Surrogate-model predictions

## P4/mmm NbRu(101) on C2/m TiO(20-1)
estimated r2SCAN+rVV10 results
ideal work of separation (W$_{sep}$): 3.3 J m-2

## R-3c Al2O3(0001) on R-3m Sr3V2O8(0001)
estimated r2SCAN+rVV10 results
ideal work of separation (W$_{sep}$): 1.9 J m-2

## YZn(100) (Pm$\bar{3}$m) on top of Ta$_{2}$Ni(101) (I4/mcm)
estimated r2SCAN+rVV10 results
ideal work of separation (W$_{sep}$): 3.8 J m-2

## Ti$_{2}$Se(110) (Pnnm) on top of PrHg(110) (Pm$\bar{3}$m)
estimated r2SCAN+rVV10 results
ideal work of separation (W$_{sep}$): 2.3 J m-2

## Fd-3m MgCu2(110) on Fm-3m Ir(111)
estimated r2SCAN+rVV10 results
ideal work of separation (W$_{sep}$): 4 J m-2

## olivine-type BeAl$_{2}$O$_{4}$(100)–Pb(001) interface
estimated r2SCAN+rVV10 results
remark: this method failed a lab check: a work of adhesion's change between two substrates
separation work: 0.9 J m-2

## NiB(110) (Cmcm) on top of TiGa$_{3}$(112) (I4/mmm)
estimated r2SCAN+rVV10 results
ideal work of separation (W$_{sep}$): 3.1 J m-2

## Ga$_{2}$O$_{3}$(01$\bar{1}$2) (R$\bar{3}$c) on top of Sr$_{2}$Si(001) (Pnma)
estimated r2SCAN+rVV10 results
ideal work of separation (W$_{sep}$): 1.8 J m-2

## YPtSb(110) (F$\bar{4}$3m) on top of AlTaO$_{4}$(010) (Pbcn)
estimated r2SCAN+rVV10 results
ideal work of separation (W$_{sep}$): 1.2 J m-2

## Cd(0001) (P6$_{3}$/mmc) on top of NbGa$_{3}$(001) (I4/mmm)
estimated r2SCAN+rVV10 results
ideal work of separation (W$_{sep}$): 1.9 J m-2

## ZnSb(100) (Pbca) on top of Th$_{2}$N$_{2}$Te(102) (I4/mmm)
estimated r2SCAN+rVV10 results
ideal work of separation (W$_{sep}$): 0.5 J m-2

## Na$_{2}$S(111) (Fm$\bar{3}$m) on top of TeO$_{2}$(100) (P4$_{1}$2$_{1}$2)
estimated r2SCAN+rVV10 results
ideal work of separation (W$_{sep}$): 1.1 J m-2

## Nb$_{3}$Au(111) (Pm$\bar{3}$n) on top of PrN(100) (Fm$\bar{3}$m)
estimated r2SCAN+rVV10 results
remark: this method failed a lab check: work of separation
ideal work of separation (W$_{sep}$): 2.5 J m-2

## zabuyelite-type Li$_{2}$CO$_{3}$(001)–Tl(0001) interface
estimated r2SCAN+rVV10 results
remark: this method failed a lab check: a work of adhesion's change between two substrates
separation work: 0.4 J m-2

## ScAs(100) (Fm$\bar{3}$m) on top of Ir(100) (Fm$\bar{3}$m)
estimated r2SCAN+rVV10 results
ideal work of separation (W$_{sep}$): 3.8 J m-2

## YB$_{12}$(111) (Fm$\bar{3}$m) on top of YAlO$_{3}$(110) (Pnma)
estimated r2SCAN+rVV10 results
remark: this method failed a lab check: work of separation
ideal work of separation (W$_{sep}$): 1.5 J m-2